Estimated by a model fitted to DFT

I4/mcm Zr₂Ni(110)/Pm3̄m HoHg(110) by estimated r2SCAN+rVV10 → work of separation per unit area 2.8 J m-2
P-3m1 Pr2O2S(01-11) on I-42m Zr3GeO8(101) by estimated r2SCAN+rVV10 → work of separation per unit area 1.56 J m-2
P6̄m2 NbN(101̄0)/Fm3̄m Au(111) by estimated r2SCAN+rVV10 → work of separation per unit area 1.42 J m-2
Im3̄m Mo(111)/Pnma MoO₃(100) by estimated r2SCAN+rVV10 (remark: this method failed a lab check: work of separation) → work of separation per unit area 2.52 J m-2
Pm3̄m TbHg(110)/Fm3̄m TaC(100) by estimated r2SCAN+rVV10 → work of separation per unit area 2.17 J m-2
Fm-3m LaH2(111) on Im-3m Nb(110) by estimated r2SCAN+rVV10 → work of separation per unit area 2.07 J m-2
P6₃/mmc Mg(101̄0)/P6₃/mmc Mo₂GaC(0001) by estimated r2SCAN+rVV10 → work of separation per unit area 3.5 J m-2
Fm3̄m Ni(110)/P6₃/mmc Lu(101̄1) by estimated r2SCAN+rVV10 → work of separation per unit area 4.65 J m-2